Task: estimate the ML-DFT (r2SCAN) result for rhombohedral Ra2ReH11 (R3c).
Answer: vibrational Helmholtz free energy at 600 K 77 meV per atom

Q: What does ML-r²SCAN+rVV10 give for TaRu (111) on Mo (110)?
A: The work function difference (TaRu minus Mo) is -0.17 eV.